Estimated by a model fitted to DFT

Calculations on the 0 state of diffusing He interstitials in CdTe in F-43m (zinc-blende) with ML-estimated r2SCAN yield a diffusion barrier of 0.56 eV.